Estimated by a model fitted to DFT

compound, system, functional, result
ZrO2, "interstitial Mn [+3], tetragonal", ML-estimated r2SCAN, migration barrier 2.12 eV
rutile TiO2, diffusing Cu interstitials carrying total charge +3, ML-estimated r2SCAN, long-range migration barrier 0.47 eV